Approximate values: calculated results with some random noise added.

Checked the approximate r2SCAN+rVV10 with HSE06 band edges band offset CBM(InSe) − CBM(MoSeTe) for an InSe/MoSeTe van der Waals heterostructure and got about -0.64 eV.
This section concerns In_i in the a-Ti₀.₅₀(Si,Ge)0.50 layer of a contact to Si₀.₅Ge₀.₅ (site 1, coordination 1 Ti + 5 Ge + 2 Si, sample 15), whose E_seg relative to the bulk in approximate r2SCAN (VASP, relaxed, spin orbit: False) is -0.88 eV.
According to approximate r²SCAN, the formation energy of a vacancy for the Ta–vacancy pair moving on the W sublattice in tungsten (No. 229, bcc) equals about 3.9 eV.
Evaluating the change in the band discontinuities ΔEv and ΔEc (Al₀.₅Ga₀.₅As minus GaAs) for substitutional In on the Al or Ga site at the Al₀.₅Ga₀.₅As/GaAs(001) heterointerface (1.56×10¹⁴ per cm²) with approximate r²SCAN gives -0.01 eV.
For the band offset CBM(Hg₀.₄₃₇₅Cd₀.₅₆₂₅Se) − CBM(Cd₀.₆₈₇₅Mg₀.₃₁₂₅Se₀.₉₃₇₅Te₀.₀₆₂₅) for Cd₀.₆₈₇₅Mg₀.₃₁₂₅Se₀.₉₃₇₅Te₀.₀₆₂₅/HgCdSe (43.75% Hg), coherently strained to (110)-oriented MgSe₀.₆₈₇₅Te₀.₃₁₂₅, the approximate HSE06 + SOC value is -1.08 eV.
